Properties predicted by machine learning for real and hypothetical materials (not calculations):

Q: What does ML-HSE06+SOC give for InAs/Al0.0625Ga0.9375As0.125Sb0.875 on GaSb(110) (remark: this method failed a lab check)?
A: The valence band offset Ev(InAs) − Ev(Al0.0625Ga0.9375As0.125Sb0.875) is -0.54 eV.